formula & symmetry & case & functional & remark & result \\
\hline
orthorhombic KRbZrAs$_2$ & Imm2, no. 44 & - & ML-r2SCAN+rVV10 & - & effective hole mass 0.5 m₀ \\
orthorhombic LiGaC & Cmce, no. 64 & (100) facet & ML-r2SCAN & - & ionization potential 3.2 eV \\
crystalline Ir$_3$ZrN$_4$ on a-HfO$_2$ & - & - & ML-r2SCAN & a learned potential made the glass; this method failed a lab check & metal gate effective work function 4.5 eV \\
In$_{0.1875}$Al$_{0.375}$Ga$_{0.4375}$As/Al$_{0.4375}$In$_{0.5625}$P on a (110) In$_{0.25}$Ga$_{0.75}$As substrate & - & - & ML-HSE06 with spin–orbit coupling & this method failed a lab check & E$_v$(first layer) - E$_v$(second layer) 0.5 eV \\
orthorhombic Sc$_2$AuAsGe$_5$ & Amm2, no. 38 & - & ML-r2SCAN & - & shear modulus of elasticity 45 GPa \\
In0.125Ga0.875As0.6875P0.3125/In0.375Ga0.625As on GaAs(110) & - & - & ML-HSE06 with spin–orbit coupling & this method failed a lab check & E$_c$(second layer) - E$_c$(first layer) -0.3 eV \\
orthorhombic KCd$_2$ & Imma, no. 74 & - & ML-PBEsol & - & resistivity ρ at 300 K 29 μΩ cm \\
Si$_{0.65625}$Ge$_{0.28125}$Sn$_{0.0625}$/Ge$_{0.125}$Si$_{0.875}$ on a (110) GaAs substrate & - & - & ML-HSE06 with spin–orbit coupling & this method failed a lab check & E$_c$(second layer) - E$_c$(first layer) -0.2 eV \\
Al with C in solid solution (650 K) & - & - & ML-r2SCAN & - & segregation free energy at grain boundaries (ΔF$_{seg}$) -0.5 eV \\
Fm-3m Ag(100) on top of R-3m NaLuS$_2$(0001), lattice match 4 & - & - & ML-r2SCAN+rVV10 & this method failed a lab check & work of separation 0.4 J/m^2 \\
amorphous Si$_{23}$Mg$_{19.6}$O$_{40.7}$N$_{16.6}$ & - & - & ML-HSE06 & a learned potential made the glass & predicted bandgap energy with band tails included 4.2 eV \\
amorphous silicon-tellurium-sulfur (13 at.% Si, 42 at.% Te and 45 at.% S) & - & - & ML-r2SCAN+rVV10 & a learned potential made the glass & energy of formation ΔE$_f$ -0.2 eV atom⁻¹ \\
AcInPtGa2 & Imm2 & - & ML-r2SCAN & - & formation energy per atom -0.8 eV atom⁻¹ \\
tetragonal Ba$_4$MnTe$_5$ & I-4, no. 82 & - & ML-r2SCAN+rVV10 & without LO-TO splitting & highest-frequency Γ mode without LO–TO splitting 147 1/cm \\
monoclinic Ba$_2$PaBi$_3$ & C2/m, no. 12 & point defect Bi$_\text{Ba}$ & ML-r2SCAN+rVV10 with HSE06 band edges & further charges may be stable & (+1/0) charge transition level above the VBM 0.6 eV \\
PdBiO2(IO3) & Aem2 & - & ML-r2SCAN+rVV10 & - & shear modulus of elasticity 30 GPa \\